README: all listed values are machine-learned estimates of what the stated method would give and should not be cited as calculations or measurements. Some random noise has been added.

In surrogate DFT (r2SCAN), the best-site segregation energy associated with the Mo interstitial sitting between the YZn<sub>3</sub> film and the Si(110) surface (remark: an idealized interface) is about -2.0 eV.
Surrogate DFT (r2SCAN) interface segregation energy (lowest-energy interface site minus semiconductor bulk site) for Sn at a site normally held by Ge at the interface that Ge(110) forms with YSi (remark: an idealized interface): -0.1 eV.
For Ge at a site normally held by Si at the junction of NbH<sub>2</sub> and Si(110) (remark: an idealized interface), surrogate DFT (r2SCAN) gives the segregation energy (negative when the best interface site is more stable than a site inside the semiconductor) as 0.1 eV.
The surrogate DFT (r2SCAN) value of the segregation energy (energy change on moving the dopant from inside the semiconductor to its most stable interface site) for an interface between NiSb and Si(100) containing one Te atom in place of a host Si atom (remark: an idealized interface) is -2.1 eV.
The predicted segregation energy (negative when the best interface site is more stable than a site inside the semiconductor) for Ti<sub>2</sub>AlN on Si(100) with an extra Li atom between lattice sites at the interface (remark: an idealized interface), using surrogate DFT (r2SCAN), is about -0.7 eV.
For the interfacial segregation energy (energy at the preferred interface site, taking the semiconductor interior as zero) of Ge at a site normally held by Si at the plane of contact between Sc<sub>0.9</sub>Hf<sub>0.1</sub>O<sub>1.55</sub> and Si(100) (remark: an idealized interface; a learned potential made the glass), surrogate DFT (r2SCAN) yields 0.0 eV.
Within the surrogate DFT (r2SCAN) approximation, the interface segregation energy (referenced to the dopant inside the semiconductor, negative if the best interface site attracts it) for one In atom in place of a host Si atom at the interface between Ir (fcc) and Si(110) (remark: an idealized interface) takes the value -2.0 eV.
For reference, the surrogate DFT (r2SCAN) segregation energy (minimum dopant energy over interface sites minus its energy within the semiconductor) for substitutional C on the Si site at the boundary between Si(100) and a film of NbIr (remark: an idealized interface) is -1.6 eV.
The surrogate DFT (r2SCAN) number for the interfacial segregation energy (energy at the preferred interface site, taking the semiconductor interior as zero) of an interstitial vanadium atom at the buried interface of Ta<sub>0.7</sub>La<sub>0.3</sub>O<sub>2.2</sub>-covered Si(100) (remark: an idealized interface; a learned potential made the glass) is about -0.50 eV.
In the surrogate DFT (r2SCAN) description of the Zn_i defect at the interface of Si(100) with an overlayer of Pt<sub>2</sub>Ge (remark: an idealized interface), the segregation energy per dopant atom is -2.6 eV.
